Surrogate-model predictions

Within ML-predicted r2SCAN+rVV10, Pm-3m CoGa(110) on Fm-3m PbS(100) (remark: this method failed a lab check: work of separation) is found to have a work of separation of 1.22 J/m².
cubic LaPt2(110) deposited on cubic La2O3(110) was studied in ML-predicted r2SCAN+rVV10 (remark: this method failed a lab check: work of separation), where its work of separation equals 1.53 J/m².